Machine-learning estimates, not calculations

crystal & functional & remark & result \\
\hline
film of C2/m SrBi$_{2}$O$_{4}$ (100) on Fm$\bar{3}$m ZrO$_{2}$ (110) & ML-estimated r2SCAN+rVV10 & - & interface separation energy 0.9 J m-2 \\
film of I4/mmm Ba$_{4}$Sb$_{2}$O (101) on Pnnm FeAs$_{2}$ (010) & ML-estimated r2SCAN+rVV10 & - & interface separation energy 0.89 J m-2 \\
film of Fd$\bar{3}$m ZrW$_{2}$ (110) on Pna2$_{1}$ ZnSiN$_{2}$ (010) & ML-estimated r2SCAN+rVV10 & this method failed a lab check: work of separation & interface separation energy 3.14 J m-2 \\
P63/mmc Mg(10-10) on I4/mcm Cr5B3(112) & ML-estimated r2SCAN+rVV10 & - & interface separation energy 2.89 J m-2 \\
P42/mnm MgF2(110) on R-3m NaRhO2(10-14) & ML-estimated r2SCAN+rVV10 & - & interface separation energy 0.92 J m-2 \\
film of P4/mmm TiAl (001) on C2/m As$_{2}$Te$_{3}$ (100) & ML-estimated r2SCAN+rVV10 & this method failed a lab check: work of separation & interface separation energy 3.44 J m-2 \\
film of P$\bar{6}$m2 ZrTe (10$\bar{1}$0) on P$\bar{6}$2m TaN (10$\bar{1}$1) & ML-estimated r2SCAN+rVV10 & - & interface separation energy 0.81 J m-2 \\
film of I4/mmm Pa (101) on P4$_{2}$/mnm TaO$_{2}$ (100) & ML-estimated r2SCAN+rVV10 & - & interface separation energy 3.2 J m-2 \\
Pt(001) on Mo2N(101) (anti-anatase structure) & ML-estimated r2SCAN+rVV10 & this method has passed no lab check, and failed one on pairs that react & work of interfacial separation per unit area 4.01 J m-2 \\
film of P6$_{3}$/mmc Hf$_{2}$S (0001) on C2/m MnPS$_{3}$ (001) & ML-estimated r2SCAN+rVV10 & this method failed a lab check: work of separation & interface separation energy 3.07 J m-2 \\
film of Fddd TiGe$_{2}$ (111) on Fm$\bar{3}$m Pd (111) & ML-estimated r2SCAN+rVV10 & - & interface separation energy 3.34 J m-2 \\
film of Fm$\bar{3}$m CoSi$_{2}$ (110) on I4$_{1}$/a BaMoO$_{4}$ (101) & ML-estimated r2SCAN+rVV10 & this method failed a lab check: work of separation & interface separation energy 0.6 J m-2 \\